According to ML-r2SCAN meta-GGA, orthorhombic La3Rh4Pd4 [Immm, orthorhombic] has a plasmonic quality −ε1/ε2 at 633 nm of 0.09.
According to ML-r2SCAN meta-GGA, hexagonal ThHf3 [P-6m2, hexagonal] has a plasmonic quality −ε1/ε2 at 633 nm of 0.17.